| Compound | Symmetry | Theory | Formation energy from the elements [eV/atom] |
|---|---|---|---|
| K3VMo3O13·2H2O | C2/m | ML-r2SCAN meta-GGA | -2.00 |
| monoclinic Y₂CaSe₄ | #10 | ML-r2SCAN+rVV10 | -2.23 |
| rhombohedral Mg₃Li₂Ge₂O₈ | #161 | ML-HSE06 hybrid DFT | -2.27 |
| triclinic C₁₀H₉NO₆ | #2 | ML-r2SCAN+rVV10 | -0.42 |
| orthorhombic AlInNi₂O₅ | #63 | ML-r2SCAN+U | -1.97 |
| Na2Li2TaO4 | P2/c | ML-r2SCAN meta-GGA | -2.29 |
| orthorhombic Zn₂NiSm | #63 | ML-r2SCAN meta-GGA | -0.41 |
| orthorhombic MnZnLa₂O₆ | #40 | ML-r2SCAN meta-GGA | -2.85 |
| Mg2Ti2InAgPdRh | Pmmm | ML-r2SCAN meta-GGA | -0.43 |
| tetragonal VIr₂Si | #123 | ML-r2SCAN meta-GGA | -0.68 |
| monoclinic Hg₂Cr₃Np₃Li₆S₁₄ | #10 | ML-r2SCAN meta-GGA | -1.38 |
| triclinic Nb₂TaRbO₈ | #1 | ML-r2SCAN+rVV10 | -2.94 |